- AlCo3O6 [C2/m], at 300 K: ML-r2SCAN+U median speed of heat-carrying phonons 4.83 km s⁻¹
- Y2VO4(AsO4) [I-4m2], for T = 300 K: ML-r²SCAN median speed of heat-carrying phonons 3.45 km s⁻¹